Machine-learning estimates, not calculations

| Crystal | Symmetry | System | Functional | Remark | Result |
|---|---|---|---|---|---|
| diamond (C) | - | substitutional Mg on the C site in the first coordination shell of F on the C sublattice | surrogate HSE06 | shallow levels aren't counted | +1/0 thermodynamic level (from VBM) 1.63 eV |
| w-AlN | - | Ti at an Al site beside P at an Al site | estimated HSE06 | - | binding energy (positive if they attract) (P_Al(0) + Ti_Al(-1) → P_Al–Ti_Al(-1)) 0.99 eV |
| zinc-blende CdTe | - | complex of substitutional Ga on the Cd sublattice and a F interstitial | surrogate HSE06 | - | binding energy with the Fermi level at the valence band's top 0.05 eV |
| theta-Al2O3 | - | Ag on Al's site next to Sc on Al's site | estimated HSE06 | shallow levels aren't counted | 0/-1 charge-state transition energy above the VBM 1.38 eV |
| cuprite Cu2O | - | Ga_Cu-S_O complex | estimated HSE06 | - | binding energy in the neutral charge state 0.08 eV |
| monoclinic HfO2 | - | nearest-neighbor pair of Nb on the Hf site and B on the Hf site | ML-estimated HSE06 | - | binding energy of the +2 complex 0.21 eV |
| cubic GaP | - | interstitial Ni beside a Zn atom occupying a Ga site | surrogate HSE06 | shallow levels aren't counted | energy of the 0/-1 transition above the valence band top 1 eV |
| monoclinic ZrO2 | P21/c | substitutional Al on the Zr sublattice paired with Si replacing a Zr atom | ML-estimated HSE06 | - | binding energy for E_F pinned at mid-gap 0.68 eV |
| α-BeO | - | complex of Ta replacing a Be atom and interstitial N | ML-predicted HSE06 | - | binding energy (positive if they attract) (Fermi level at mid-gap) 2.61 eV |
| wurtzite ZnO | - | C_O substitutional defect and P at a site normally held by O side by side | estimated HSE06 | - | binding energy with the Fermi level at the conduction band's bottom 0.4 eV |
| alpha-quartz SiO2 | P3221 | complex of a germanium atom occupying a silicon site and phosphorus in place of one silicon atom | surrogate HSE06 | shallow levels aren't counted | +1/-1 charge-state transition energy above the VBM 5.52 eV |
| tetragonal SnO | - | 1NN complex of the Be-on-Sn substitution with a single Na atom replacing Sn | ML-estimated HSE06 | - | complex binding energy, Be_Sn(0) + Na_Sn(-1) → Be_Sn–Na_Sn(-1) 0.36 eV |
| 3C-SiC | - | Cl_C-H_i complex | ML-estimated HSE06 | - | complex binding energy for total charge +4 -0.98 eV |
| HfZrO4 | Pc | Ge on Zr's site next to interstitial Hf, an ordered alloy | surrogate HSE06 | - | binding energy in the neutral charge state 2.85 eV |
| rutile GeO2 | - | complex of S at an O site and Sr replacing a Ge atom | surrogate HSE06 | - | defect-pair binding energy for S_O(0) + Sr_Ge(-1) → S_O–Sr_Ge(-1) 0.91 eV |
| anatase TiO2 | - | Na substituting for Ti beside F on the O site | ML-predicted HSE06 | shallow levels aren't counted | transition level above valence band (0/-2) 1.42 eV |
| wurtzite GaN | - | As on N's site next to interstitial Co | ML-HSE06 | shallow levels aren't counted | +2/+1 transition level relative to the CBM (downward) 1.77 eV |
| diamond cubic Si | - | single Cr interstitial directly beside the Ag_Si substitutional defect | surrogate HSE06 | - | binding energy (positive if they attract) (Ag_Si(-1) + Cr_i(+1) → Ag_Si–Cr_i(0)) 1.41 eV |
| W | - | Bi substituting W and migrating via a W vacancy, bcc | ML-predicted r2SCAN | - | migration energy 2.27 eV |
| MgO | Fm-3m | C on O's site next to a vacancy of Mg | ML-predicted HSE06 | shallow levels aren't counted | energy of the -1/-2 transition above the valence band top 3.76 eV |
| zinc-blende BAs | - | vanadium hopping between interstitial positions, +1 charge state | ML-predicted r²SCAN | - | migration barrier 2.35 eV |
| bixbyite In2O3 | - | first-neighbour pair formed by Zn substituting for In and Li at an interstitial site | ML-predicted HSE06 | shallow levels aren't counted | +1/0 thermodynamic level below the CBM 2.18 eV |
| Y3Al5O12 | Ia-3d | As_i(+1), garnet | ML-r2SCAN | - | migration enthalpy 0.93 eV |
| GaAs | F-43m | Cr atom at an interstitial site with charge +3, zinc-blende | estimated r2SCAN | - | long-range migration barrier 1.31 eV |
| fluorite CaF2 | - | Hf_int in the +4 charge state | ML-estimated HSE06 | - | hopping barrier for long-range diffusion 3.06 eV |
| La2O3 | - | Pd in interstitial configuration carrying total charge +1, hexagonal | surrogate r2SCAN | - | migration barrier 0.85 eV |
| InGaZnO4 | P2/m | Ca on In's site next to Ca on Zn's site, an ordered alloy | ML-predicted HSE06 | - | binding energy of the neutral pair 0.11 eV |
| zinc-blende AlAs | - | Pd_int^+2 | estimated HSE06 | - | migration enthalpy 0.86 eV |
| β-Ga2O3 | - | Mg-on-Ga substitution directly beside the F interstitial | ML-predicted HSE06 | - | fixed-charge binding energy for Mg_Ga(-1) + F_i(0) → Mg_Ga–F_i(-1) 0.47 eV |
| beta-Si3N4 | - | first-neighbour pair formed by an interstitial Cr atom and O substituting for N | ML-estimated HSE06 | - | fixed-charge binding energy for O_N(0) + Cr_i(0) → O_N–Cr_i(0) 1.81 eV |
| CuAu-type InGaAs2 | - | Mg_In-Y_Ga complex, an ordered alloy | ML-predicted HSE06 | - | binding energy (positive if they attract) (Mg_In(-1) + Y_Ga(0) → Mg_In–Y_Ga(-1)) 0.01 eV |
| TiSi2 | - | Ru_Si–V_Si pair, C54 | surrogate r2SCAN | - | migration energy 1.43 eV |